ML-HSE06+SOC predicts that the Al0.375Ga0.625As0.25Sb0.75–Al0.4375Ga0.5625As0.0625Sb0.9375 heterointerface, pseudomorphic on GaSb(001) (remark: this method failed a lab check) has a hole barrier from the first layer into the second of 0.00 eV. ML-G0W0 with spin-orbit coupling gives Na2BeSiO4 (#29) a predicted band gap of 8.22 eV. ML-r²SCAN predicts that the ScGaF6 (110) surface (#225) (from the bulk band edges) has an ionization potential of 11.45 eV. ML-r²SCAN gives the Nd2Ti3O9 (11-1) surface (#8) a surface energy of 1.20 J/m2. ML-r²SCAN+rVV10, from the Fermi surface predicts that AlTa4S8 (#160) has a mean plasma frequency of 1.38 eV. ML-r²SCAN+rVV10 predicts that Cmcm CsCuO(110) on Fm-3m TiN(100) (remark: this method failed a lab check) has a work of separation of 0.27 J/m². ML-r²SCAN predicts that HfPo7O16 (#15) has a shear modulus of 50 GPa. ML-r²SCAN gives the (001) surface of LaY7Ge4S4 (I41/amd) a work function of 3.47 eV. ML-r²SCAN+rVV10 gives P-3m1 CaCd2P2(0001) on F-43m GaP(110) (remark: this method failed a lab check) a work of separation of 0.75 J/m². ML-HSE06+SOC gives the Al0.375Ga0.625P–Al0.5625Ga0.4375As0.375Sb0.625 heterointerface, pseudomorphic on InP(001) (remark: this method failed a lab check) an electron barrier from the first layer into the second of 0.68 eV. ML-r²SCAN and r²SCAN+rVV10 predicts that AgInGeS4 (#82) has a static dielectric constant of 8.8. ML-r²SCAN+rVV10 with HSE06 band edges predicts that the tetragonal AlInP2(100) [zincblende (110)]/trigonal Nd2O2S(01-11) interface (remark: 4f levels left out) has a valence offset (film less substrate) of 1.43 eV. ML-r²SCAN+rVV10 with HSE06 band edges predicts that the 1L SnS/Tl(10-10) interface (remark: this method failed a lab check) has an electron barrier of 0.66 eV. ML-r²SCAN with HSE06 band edges gives MgEr on ZnO(0001) (remark: this method failed a lab check; 4f levels left out) an electron barrier of -0.07 eV. ML-r²SCAN predicts that non-crystalline La0.63Hf0.23Ta0.14O1.755 (remark: a learned potential made the glass) has a static dielectric constant of 23.5. ML-r²SCAN with HSE06 band edges predicts that V3Si on 4H-SiC(0001) (remark: this method failed a lab check) has an electron barrier of 0.93 eV. ML-r²SCAN+U gives CaGdTiTaO7 (#2) (at a temperature of 300 K) an isotopically pure lattice thermal conductivity of 2.49 W/(m K). ML-r²SCAN predicts that Sr2CrTaO6 (#98) has a shear modulus of 103 GPa. ML-r²SCAN with HSE06 band edges predicts that BaSi on diamond(001) (remark: this method failed a lab check) has an electron barrier of 4.04 eV. ML-r²SCAN on a learned potential's paths gives migration of the Nb vacancy in niobium gallium carbide (#194) (path: the easiest) a migration barrier of 3.77 eV. ML-RPBE gives the MnCoGa (11-21) surface (#189) an adsorption energy of OH by RPBE of -0.45 eV. ML-r²SCAN gives KTbP4O12 (#4) an electronic permittivity by r2SCAN of 2.56. ML-r²SCAN predicts that largely disordered AuTl on amorphous ZrO2 with 4.5 O/nm² between them (remark: a learned potential made the glass; this method failed a lab check) has an effective work function of 5.36 eV. ML-r²SCANh gives C6H10Cl2N2O (#2) (remark: without LO-TO splitting) a highest zone-center phonon of 3386 cm-1.